Machine-learning estimates, not calculations

rutile (titanium(IV) oxide), defect pair of a fluorine interstitial defect and an oxygen-on-titanium antisite defect | surrogate HSE06 | E_b for neutral defects (isolated defects minus complex) 1.3 eV
magnesium monoxide, diffusion of interstitial titanium, neutral | estimated r²SCAN | migration barrier 0.72 eV
gallium monoarsenide, defect pair of a gallium-on-arsenic antisite defect and a carbon substitutional on gallium | ML-predicted HSE06 (remark: shallow levels aren't counted) | acceptor level (0/-1) above E_v 0.47 eV
elemental silicon, defect pair of bismuth on a lattice site and aluminum on a lattice site | ML-estimated HSE06 | E_b for neutral defects (isolated defects minus complex) 1.78 eV
diamond-cubic Ge (Fd-3m), B on Ge's site next to Lu on Ge's site | ML-HSE06 | E_b for (B_Ge-Lu_Ge)^{-2} formed from B_Ge^{-1} + Lu_Ge^{-1} (isolated defects minus complex) 0.06 eV
monoclinic zirconium(IV) oxide, defect pair of a potassium substitutional on zirconium and an indium substitutional on zirconium | ML-HSE06 (remark: shallow levels aren't counted) | transition level (-2/-4) above E_v 2.22 eV
zinc blende boron monoarsenide, defect pair of a zirconium substitutional on boron and a carbon substitutional on boron | estimated HSE06 (remark: shallow levels aren't counted) | double donor level (+2/+1) above E_v 0.89 eV
boron nitride (F-43m, No. 216), defect pair of a missing boron atom and an indium substitutional on boron | ML-estimated HSE06 | E_b for (In_B-v_B)^{-2} formed from In_B^{0} + v_B^{-2} (isolated defects minus complex) 1.64 eV
cubic diamond (carbon), defect pair of a lithium interstitial defect and a single vacancy | ML-predicted HSE06 | E_b for (v_C-Li_i)^{-2} formed from v_C^{-2} + Li_i^{0} (isolated defects minus complex) 6.71 eV
alpha-aluminum(III) oxide, defect pair of a lanthanum substitutional on aluminum and a cadmium substitutional on aluminum | estimated HSE06 | E_b for neutral defects (isolated defects minus complex) 0.62 eV
NiSi (Pnma), H migration by the vacancy mechanism, orthorhombic, on Ni's site, paired with a vacancy of Ni | ML-r²SCAN | migration barrier 1.56 eV
hafnium zirconate (Pc, No. 7), defect pair of a carbon interstitial defect and a strontium substitutional on zirconium, ordered alloy structure | ML-estimated HSE06 (remark: shallow levels aren't counted) | transition level (+2/-2) above E_v 3.38 eV
rutile tin(IV) oxide (P42/mnm, No. 136), defect pair of a strontium substitutional on tin and a carbon substitutional on oxygen | ML-predicted HSE06 | E_b for E_F at the VBM (isolated defects minus complex) 2.57 eV
HfO2 (Pca21), P on Hf's site next to Ta on Hf's site | ML-predicted HSE06 (remark: shallow levels aren't counted) | triple acceptor level (-2/-3) below E_c 0.97 eV
beta-gallium sesquioxide, defect pair of a manganese interstitial defect and a manganese substitutional on gallium | estimated HSE06 (remark: shallow levels aren't counted) | donor level (+1/0) above E_v 3 eV
2H-tungsten(IV) selenide, defect pair of a beryllium interstitial defect and a phosphorus substitutional on selenium | ML-HSE06 | E_b for neutral defects (isolated defects minus complex) 1.99 eV